Machine-learning estimates, not calculations

According to ML-estimated HSE06, the nearest-neighbour configuration of C occupying one B site and La at a site normally held by B in bulk hexagonal BN (remark: shallow levels aren't counted) has a ε(0/-1) referenced to the valence band edge of 4.81 eV. At the ML-HSE06 level, a single Ti atom replacing Hf adjacent to one Ag atom in place of a host Zr atom in Hf0.5Zr0.5O2 in hafnia's polar orthorhombic form, with Hf and Zr in alternate (001) planes shows a binding energy of the pair in charge state -3 of 0.36 eV. According to ML-predicted HSE06, Cu on W's site next to interstitial F in bulk 2H-WSe2 has an association energy for Cu_W(-2) + F_i(-1) → Cu_W–F_i(-3) of -0.48 eV. At the estimated HSE06 level, Cu on Al's site next to Fe on Al's site in θ-Al2O3 (space group C2/m) (remark: shallow levels aren't counted) shows a E(+2/+1) − E_VBM of 0.02 eV. At the ML-estimated r2SCAN level, the +3 state of interstitial Y atoms in AlN (space group P63mc) (wurtzite) shows a kinetic barrier to long-range diffusion of 1.62 eV. According to estimated HSE06, an extra, interstitial H atom beside Li in place of one In atom in ZB InP has a binding energy with the Fermi level at the conduction band's bottom of 1.34 eV. According to surrogate HSE06, the Ta-on-Ge substitution immediately neighbouring one Cl atom in place of a host O atom in alpha-quartz GeO2 (space group P3121) has a binding energy (positive if they attract) (Cl_O(+1) + Ta_Ge(0) → Cl_O–Ta_Ge(+1)) of 0.38 eV. At the surrogate HSE06 level, the Al_Ti-Cu_Ti pair in anatase TiO2 (remark: shallow levels aren't counted) shows a ε(0/-1) − E_V of 1.06 eV. According to estimated HSE06, one O atom in an interstitial position adjacent to the Na interstitial in m-HfO2 has an energy lowering upon pairing, Na_i(+1) + O_i(0) → Na_i–O_i(+1) of 0.27 eV. At the ML-estimated HSE06 level, Cl substituting for Si paired with Pt on the Si site in Si-I shows a reaction energy gain for Cl_Si(+2) + Pt_Si(0) → Cl_Si–Pt_Si(+2) of 1.83 eV. At the ML-predicted r2SCAN level, W interstitial in charge state +4 in GaAs (space group F-43m) (zinc-blende) shows a hopping barrier for long-range diffusion of 1.73 eV. At the ML-HSE06 level, Ca at a site normally held by Zn in the first coordination shell of a single Ta atom replacing In in crystalline InGaZnO4, with Ga and Zn ordered in rows shows a neutral complex dissociation energy of 0.15 eV. According to ML-estimated HSE06, the -1 state of H atom at an interstitial site in MoS2 (space group P63/mmc) (bulk 2H) has a diffusion barrier of 1.09 eV. According to surrogate HSE06, a complex of Si substituting for Ge and Sn occupying one Ge site at nearest-neighbour separation in α-Ge has a binding energy in the neutral charge state of 0.01 eV. According to surrogate HSE06, the C_i-Fe_i pair in diamond (remark: shallow levels aren't counted) has a transition level above valence band (+2/+1) of 0.21 eV. At the estimated HSE06 level, Hf on Zn's site next to interstitial C in cubic ZnSe shows a defect-pair binding energy for Hf_Zn(+2) + C_i(-1) → Hf_Zn–C_i(+1) of 1.43 eV. At the ML-estimated HSE06 level, S interstitial, q = 0 in rhombohedral LaAlO3 shows a migration barrier of 1.33 eV. At the ML-DFT-HSE06 level, a complex of Zn substituting for Si and vanadium substituting for Si in 4H-SiC (remark: shallow levels aren't counted) shows a (0/-1) acceptor level above the valence band of 0.55 eV. At the estimated HSE06 level, a single Nb atom replacing Si and Y on the Si sublattice side by side in quartz (SiO2) (space group P3221) shows a binding energy (attraction positive) for Nb_Si(-1) + Y_Si(-1) → Nb_Si–Y_Si(-2) of -0.36 eV. According to estimated HSE06, S on O's site next to Ti on Si's site in HfSiO4 (space group I41/amd) has a neutral complex dissociation energy of 0.32 eV. At the ML-estimated HSE06 level, Sc on Ga's site next to interstitial Mn in wurtzite GaN shows a complex binding energy, Sc_Ga(0) + Mn_i(+1) → Sc_Ga–Mn_i(+1) of 0.33 eV. At the ML-predicted HSE06 level, N(i)^+1 in CdTe (space group F-43m) (zinc-blende) shows a migration barrier of 0.93 eV. At the ML-r2SCAN level, diffusing Si interstitials, q = +2 in SnO2 (rutile) shows an activation energy for migration of 1.34 eV. At the estimated HSE level, interstitial Cr next to interstitial vanadium (V, which isn't a vacancy) in wurtzite BeO (space group P63mc) shows an E_bind (positive means attraction) for neutral pair from neutral constituents of 1.98 eV.